ML-HSE06 predicts that Na4TeO5 (I4) has a predicted VBM–CBM gap of 3.83 eV. ML-HSE06 gives orthorhombic SnO(SeO4) (Pnna) a predicted VBM–CBM gap of 3.80 eV. ML-HSE06+D3 gives Mg4As2Te (P63/mmc) a predicted VBM–CBM gap of 1.52 eV. ML-HSE06 predicts that tetragonal Ag2AuSnS4 (I-42m) has a predicted VBM–CBM gap of 0.00 eV. ML-HSE06 predicts that orthorhombic Hf2F7 (Pbcn) has a predicted VBM–CBM gap of 2.00 eV. ML-HSE06 gives hexagonal Hf2Ge (P-62m) a predicted VBM–CBM gap of 0.00 eV. ML-HSE06 gives CuCr4VOSe7 (P1) a predicted VBM–CBM gap of 0.75 eV. ML-HSE06 gives rhombohedral Mg2In3TiS8 (R-3m) a predicted VBM–CBM gap of 1.85 eV. ML-HSE06 predicts that FeInIrS5 (Cc) has a predicted VBM–CBM gap of 1.35 eV. ML-HSE06 predicts that monoclinic BaKBSe3 (C2/m) has a predicted VBM–CBM gap of 2.65 eV. ML-HSE06 predicts that LiBeAl3P4 (I222) has a predicted VBM–CBM gap of 1.95 eV. ML-HSE06 gives orthorhombic K2Fe2H13C27N7O7 (P212121) a predicted VBM–CBM gap of 2.94 eV.